Machine-learning estimates, not calculations

ML-HSE06 gives a complex of a Cd_Hf substitution and an Y atom occupying a Hf site in polar orthorhombic HfO2 (remark: shallow levels aren't counted) a +1/0 transition level relative to the CBM (downward) of 5.54 eV.
ML-estimated HSE06 predicts that Na on Ce's site next to Zr on Ce's site in fluorite CeO2 has a binding energy in the neutral charge state of 0.59 eV.